Machine-learning estimates for possibly hypothetical materials (not first-principles results).

Task: estimate the ML-DFT-r2SCAN result for HfMgIn (No. 189).
Answer: plasma frequency ω<sub>p</sub> 2.45 eV

Q: What does ML-DFT-r2SCAN give for TiIrPtCu (No. 119)?
A: The plasma frequency ω<sub>p</sub> is 4.98 eV.

Q: What does ML-DFT-r2SCAN give for MoRu<sub>2</sub>Zn (No. 123)?
A: The plasma frequency ω<sub>p</sub> is 5.14 eV.

Q: What does ML-DFT-r2SCAN give for Ti<sub>7</sub>AlAs<sub>2</sub> (No. 225)?
A: The plasma frequency ω<sub>p</sub> is 2.19 eV.

Q: What does ML-DFT-r2SCAN give for Tb<sub>8</sub>Co<sub>35</sub>Ge<sub>24</sub>Rh<sub>5</sub> (No. 146)?
A: The plasma frequency ω<sub>p</sub> is 1.40 eV.

Task: estimate the ML-DFT-r2SCAN result for Hf<sub>6</sub>Zr<sub>2</sub>Nb<sub>4</sub>Co<sub>9</sub>C<sub>3</sub> (No. 164).
Answer: plasma energy ħω_p (r2SCAN) 1.66 eV

Task: estimate the ML-r²SCAN, from the Fermi surface result for PrRu2Si2 (Fddd).
Answer: directionally averaged Drude plasma energy 3.32 eV

Q: What does ML-r²SCAN+rVV10 give for ordered LaYTeSe<sub>0.25</sub>S<sub>0.75</sub> (No. 6)?
A: The plasma frequency ω<sub>p</sub> is 2.40 eV.

Q: What does ML-DFT-r2SCAN give for GaRh<sub>5</sub>Cu<sub>2</sub> (No. 139)?
A: The plasma frequency ω<sub>p</sub> is 4.20 eV.

Task: estimate the ML-DFT-r2SCAN result for Zr<sub>6</sub>TiPt<sub>5</sub> (No. 71).
Answer: plasma frequency ω<sub>p</sub> 3.49 eV

Q: What does ML-DFT-r2SCAN give for Sr<sub>3</sub>Rh<sub>4</sub>Ge<sub>4</sub> (No. 71)?
A: The plasma frequency ω<sub>p</sub> is 3.13 eV.

Q: What does ML-DFT-r2SCAN give for Hf<sub>6</sub>AsP<sub>2</sub>Te<sub>3</sub> (No. 12)?
A: The plasma frequency ω<sub>p</sub> is 3.00 eV.